Surrogate-model predictions

Formula & Symmetry & Case & Theory & Migration barrier [eV] \\
\hline
tetragonal strontium titanium oxide & - & F diffusing interstitially, q = +1 & estimated HSE06 & 2.14 \\
3C-silicon carbide & - & diffusion of the Ru$_\text{C}$-Va$_\text{C}$ complex, q = +1 & surrogate r2SCAN & 5.84 \\
CdTe & F-43m & Mn migration by the interstitial mechanism, zinc-blende, charge +1 & ML-estimated r2SCAN & 0.43 \\
GaP & F-43m & C migration by the vacancy mechanism, zinc-blende, on P's site, paired with a vacancy of P, charge +2 & ML-r2SCAN & 2.37 \\